Machine-learning estimates, not calculations

Calculations on Ti6O(0001) on AlTi4N3(0001) with surrogate r²SCAN+rVV10 yield a separation work of 4.8 J m-2.

Calculations on MgWO4(−111) (wolframite type) with a La(111) overlayer with surrogate r²SCAN+rVV10 (remark: this method failed a lab check: a work of adhesion's change between two substrates) yield an ideal work of separation (W_sep) of 1.74 J m-2.

Calculations on GaP(100) on Cu2ZnSnSe4(100) with surrogate r²SCAN+rVV10 yield a separation work of 2.01 J m-2.

With surrogate r²SCAN+rVV10, we obtain for V(110) on YAlO3(001) (orthorhombic perovskite structure) (remark: this method failed a lab check: a work of adhesion's change between two substrates) an ideal work of separation (W_sep) of 2.46 J m-2.

With surrogate r²SCAN+rVV10, we obtain for NiSi2(110) (fluorite type) with a Fe(110) overlayer (remark: this method has passed no lab check, and failed one on pairs that react) an ideal work of separation (W_sep) of 3.75 J m-2.

With surrogate r²SCAN+rVV10, we obtain for Pnma Ir3Si4(100) on Cmcm SnSe(010) (remark: this method failed a lab check: work of separation) a separation work of 1.02 J m-2.

Calculations on NbIr(100) on TlI(010) with surrogate r²SCAN+rVV10 (remark: this method failed a lab check: work of separation) yield a separation work of 1.31 J m-2.

With surrogate r²SCAN+rVV10, we obtain for LaRh(001) on NaCl(100) (remark: this method failed a lab check: work of separation) a separation work of 0.43 J m-2.

With surrogate r²SCAN+rVV10, we obtain for LaZn5(0001) on Al(111) a separation work of 2.42 J m-2.

With surrogate r²SCAN+rVV10, we obtain for V3Si(110) on Pd16S7(110) a separation work of 4.64 J m-2.

Calculations on Fm-3m LiF(100) on Pm-3m CsCl(110) with surrogate r²SCAN+rVV10 yield a separation work of 0.27 J m-2.

With surrogate r²SCAN+rVV10, we obtain for ScSi(010) on La2BiO2(103) a separation work of 1.42 J m-2.

Calculations on SnO(001) on CsPbCl3(100) with surrogate r²SCAN+rVV10 yield a separation work of 0.31 J m-2.

Calculations on P63/mmc AuSn(0001) on P63/mmc LaSeF(10-12) with surrogate r²SCAN+rVV10 (remark: this method failed a lab check: work of separation) yield a separation work of 1.07 J m-2.

With surrogate r²SCAN+rVV10, we obtain for Na(111) on Ba3As2O8(0001) (remark: this method failed a lab check: work of separation) a separation work of 0.75 J m-2.

Calculations on MoP2(010) on Nb5Se4(100) with surrogate r²SCAN+rVV10 yield a separation work of 0.63 J m-2.